{"formula": "La4Cu4SiNi2", "sg": "Cmmm", "case": "lanthanum diffusion via vacancies, path: the easiest", "xc": "ML-r2SCAN on a learned potential's paths", "barrier height for migration [eV]": 0.66}
{"formula": "Ga8SbAs7", "sg": "F-43m", "case": "interstitial gallium diffusion, ion charge: 3, path: the easiest", "xc": "ML-HSE06 on a learned potential's paths", "barrier height for migration [eV]": 0.78}
{"formula": "Ba5Te2As3N3", "sg": "R-3m", "case": "interstitial barium diffusion, ion charge: 2, path: the easiest", "xc": "ML-HSE06 on a learned potential's paths", "barrier height for migration [eV]": 0.67}
{"formula": "TaS2", "sg": "P63/mmc", "case": "S migration by the vacancy mechanism, charge: -2, path: the easiest", "xc": "ML-r2SCAN+rVV10 on a learned potential's paths", "barrier height for migration [eV]": 1.31}